Surrogate-model predictions

At the ML-estimated r2SCAN+rVV10 level, a hexagonal niobium nitride (10-10)/orthorhombic gold(III) oxide (100) junction (remark: this method failed a lab check: work of separation) shows a separation work of 2.38 J m⁻².